Surrogate-model predictions

According to ML-predicted r2SCAN+rVV10, Pm-3m LuPd(110) on F-43m ZnSe(110) (remark: this method failed a lab check: work of separation) has a work of separation (WoS) of 1.57 J/m^2.

According to ML-predicted r2SCAN+rVV10, a film of Hf2S(0001) on CdCl2(0001) (remark: this method failed a lab check: work of separation) has a work of separation (WoS) of 1.68 J/m^2.

At the ML-predicted r2SCAN+rVV10 level, Fd-3m YNi2(100) on Fm-3m LaTe(100) shows a work of separation (WoS) of 1.68 J/m^2.

According to ML-predicted r2SCAN+rVV10, a film of TbZn(100) on CaO(100) (remark: this method failed a lab check: work of separation) has a work of separation (WoS) of 1.73 J/m^2.

At the ML-predicted r2SCAN+rVV10 level, a film of ZnSe2(100) on SrTiO3(100) shows a work of separation (WoS) of 0.48 J/m^2.

According to ML-predicted r2SCAN+rVV10, a film of Ru(10-10) on CoSi2(111) has a work of separation (WoS) of 4.35 J/m^2.

At the ML-predicted r2SCAN+rVV10 level, P63/mmc PtSb(10-11) on I41/amd YSi2(001) shows a work of separation (WoS) of 2.64 J/m^2.

According to ML-predicted r2SCAN+rVV10, a film of Nb2Se3(10-1) on PdGa(110) has a work of separation (WoS) of 0.98 J/m^2.

According to ML-predicted r2SCAN+rVV10, a film of SrO(100) on TaRuSb(110) has a work of separation (WoS) of 1.25 J/m^2.

According to ML-predicted r2SCAN+rVV10, Pm-3m YbIn(111) on Pm-3m TiRu(100) has a work of separation (WoS) of 3.45 J/m^2.

According to ML-predicted r2SCAN+rVV10, a film of CuAl(10-1) on Pa(101) has a work of separation (WoS) of 3.22 J/m^2.

According to ML-predicted r2SCAN+rVV10, Pm-3m Ti3InN(100) on I-42d MgSiAs2(101) (remark: this method failed a lab check: work of separation) has a work of separation (WoS) of 2.29 J/m^2.

According to ML-predicted r2SCAN+rVV10, a film of CaZn2P2(0001) on HgF2(111) has a work of separation (WoS) of 1.36 J/m^2.

According to ML-predicted r2SCAN+rVV10, P42/mnm Ti2N(110) on P42/nmc Nb4O5(201) has a work of separation (WoS) of 3.12 J/m^2.

At the ML-predicted r2SCAN+rVV10 level, Cmc21 Ag5SbS4(110) on P21/c Ba2Bi2O5(10-1) shows a work of separation (WoS) of 0.58 J/m^2.

According to ML-predicted r2SCAN+rVV10, a film of AcH2(110) on MgSiAs2(100) (remark: this method failed a lab check: work of separation) has a work of separation (WoS) of 1.84 J/m^2.

According to ML-predicted r2SCAN+rVV10, a film of Ag(111) on Si2CN4(100) (remark: this method failed a lab check: work of separation) has a work of separation (WoS) of 0.86 J/m^2.

At the ML-predicted r2SCAN+rVV10 level, Ta(110) on YAlO3(001) (remark: this method failed a lab check: a work of adhesion's change between two substrates) shows an interfacial cleavage energy of 2.12 J/m^2.

At the ML-predicted r2SCAN+rVV10 level, I4/mmm NbPd3(001) on Cmcm ScGe2(001) shows a work of separation (WoS) of 3.5 J/m^2.

At the ML-predicted r2SCAN+rVV10 level, a film of LaMg3(110) on cubic SrZrO3(110) (remark: this method failed a lab check: work of separation) shows a work of separation (WoS) of 1.42 J/m^2.

According to ML-predicted r2SCAN+rVV10, a film of LiPd(10-10) on Cu2CdSnS4(001) (remark: this method failed a lab check: work of separation) has a work of separation (WoS) of 1.49 J/m^2.

At the ML-predicted r2SCAN+rVV10 level, a film of ZnWO4(110) on MoSe2(0001) shows a work of separation (WoS) of 0.43 J/m^2.

According to ML-predicted r2SCAN+rVV10, a film of Pt3Ge2(101) on CaI2(0001) (remark: this method failed a lab check: work of separation) has a work of separation (WoS) of 0.33 J/m^2.

At the ML-predicted r2SCAN+rVV10 level, a film of Cr(100) on InGaO3(11-20) (remark: this method failed a lab check: work of separation) shows a work of separation (WoS) of 2.42 J/m^2.

At the ML-predicted r2SCAN+rVV10 level, Sc(0001) on BaWO4(101) (remark: this method failed a lab check: a work of adhesion's change between two substrates) shows an interfacial cleavage energy of 1.05 J/m^2.

According to ML-predicted r2SCAN+rVV10, Ca(111) on BaWO4(001) (scheelite structure) (remark: this method failed a lab check: a work of adhesion's change between two substrates) has an interfacial cleavage energy of 0.92 J/m^2.

At the ML-predicted r2SCAN+rVV10 level, a film of Ta5B6(010) on Rh2P(110) shows a work of separation (WoS) of 4.46 J/m^2.

According to ML-predicted r2SCAN+rVV10, a film of Pt(100) on TlErS2(0001) (remark: this method failed a lab check: work of separation) has a work of separation (WoS) of 1.18 J/m^2.

According to ML-predicted r2SCAN+rVV10, a film of LaPb3(100) on In(001) has a work of separation (WoS) of 1.21 J/m^2.

At the ML-predicted r2SCAN+rVV10 level, a film of TaN(10-10) [P-6m2] on SrN6(001) (remark: this method failed a lab check: work of separation) shows a work of separation (WoS) of 0.6 J/m^2.

At the ML-predicted r2SCAN+rVV10 level, a film of Cu3Au(110) on Ag2O(110) (remark: this method failed a lab check: work of separation) shows a work of separation (WoS) of 2.46 J/m^2.

According to ML-predicted r2SCAN+rVV10, a film of TiTc(111) on Nd(0001) has a work of separation (WoS) of 3.52 J/m^2.